Predictions of a model fitted to DFT

ML-r2SCAN meta-GGA gives hexagonal TmHfN2 in P63/mmc a bulk modulus K of 224 GPa. ML-r²SCAN+U gives trigonal Ni3PdPt2O9 in P3c1 (remark: without LO-TO splitting) an ω_max(Γ) of 662 cm^-1. ML-r2SCAN meta-GGA predicts that the (0001) surface plane of rhombohedral AgInTe2 in R3 has a surface energy σ of 0.20 J m⁻². ML-r2SCAN meta-GGA predicts that monoclinic CuMg2Ga2 in P21/m has a formation energy from the elements of -0.13 eV atom⁻¹. ML-r²SCAN+rVV10 with HSE06 band edges predicts that InGaAs2(001) [P-4m2] [zincblende (100)]/CuAlTe2(110) [I-42d] has a valence-band offset (InGaAs2 minus CuAlTe2) of 0.20 eV. ML-r²SCAN with HSE06 band edges predicts that a Ni2Si/AlN(10-10) Schottky junction (remark: this method failed a lab check) has a barrier height Φ_Bn of 2.71 eV. ML-r²SCAN+rVV10 with HSE06 band edges gives monolayer PtTe2 contacted by TiSe2 (remark: this method failed a lab check) a barrier height Φ_Bn of 0.98 eV. ML-HSE06 hybrid DFT predicts that the Nb(Ti) defect in monoclinic Ba2Ti4O9F2 in C2/m (remark: further charges may be stable) has a (+1/0) thermodynamic transition level above the valence band edge of 3.75 eV. ML-r²SCAN+rVV10 with HSE06 band edges predicts that C(110) (diamond type) with a Pd(111) overlayer has a barrier height Φ_Bn of 3.99 eV. ML-r2SCAN meta-GGA predicts that monoclinic GdTlSbWO8 in C2/c has an electron effective mass m* of 1.40 m0. ML-BEEF-vdW, on RPBE's structures gives the (2 0 -1) surface plane of monoclinic Sc6Ge in C2/m an adsorption energy ΔE_H calculated with the BEEF-vdW functional of -1.03 eV. ML-r²SCAN+rVV10 predicts that amorphous Si0.4K0.39Al0.21O1.31 (remark: a learned potential made the glass) has a modulus of elasticity of 42.8 GPa. ML-r2SCAN meta-GGA gives La4SiGeBr6 in P2/c an estimated bandgap energy of 0.22 eV. ML-r2SCAN meta-GGA gives CdPb on amorphous ZrO2 (remark: a learned potential made the glass; this method failed a lab check) an effective work function of 4.00 eV. ML-r2SCAN meta-GGA gives LiCaPuGe2 in Cm an electrical resistivity at 300 K of 149 μΩ-cm. ML-r²SCAN+rVV10 gives tetragonal AgIn2PS2 in I-4m2 a G-modulus of 18.1 GPa. ML-r2SCAN meta-GGA predicts that trigonal Ba3Cu4P4 in P-3m1 has a plasma energy of 2.83 eV. ML-rev-vdW-DF2 predicts that Ba2O(CN2) in C2/c has a formation energy from the elements of -1.50 eV atom⁻¹. ML-r²SCAN+rVV10 gives Sn-terminated orthorhombic perovskite-type SrSnO3(010) with a Sr(001) overlayer (remark: this method failed a lab check) an interfacial work of separation of 2.92 J m⁻². ML-r²SCAN+rVV10 predicts that amorphous Ba57Te38W5 oxide (remark: a learned potential made the glass) has a per-atom formation energy of -2.28 eV atom⁻¹. ML-r²SCAN and r²SCAN+rVV10 gives tetragonal KSe in I4/mcm an optical dielectric constant of 3.78. an ML model of the study of a defect (r²SCAN+rVV10, against HSE06's band edges, with one trapped carrier's self-interaction removed) predicts that the Ta(Mg) defect in rhombohedral ordered MgTe0.5Se0.5 in R3m (remark: further charges may be stable) has an E_f(defect) at E_F = (E_V + E_C)/2 for the most favorable chemical potentials of 2.27 eV. ML-HSE06 hybrid DFT gives monoclinic Zr3BN5 in C2/m a formation energy from the elements of -1.49 eV atom⁻¹. ML-r²SCAN+rVV10 predicts that ζ-Fe2N-type Mo2C(111) with a Ga(010) overlayer (remark: this method failed a lab check) has an interfacial work of separation of 2.88 J m⁻².